Surrogate-model predictions

We ran ML-predicted HSE06 on Au on Si's site next to B on Si's site in 4H-SiC in P63mc and found that its binding energy (positive if they attract) (Au_Si(+1) + B_Si(0) → Au_Si–B_Si(+1)) is 0.6 eV.
We ran ML-predicted HSE06 on Re on Hf's site next to S on O's site in m-HfO2 and found that its binding energy at E_F = the host's own trapped hole's level is -4.5 eV.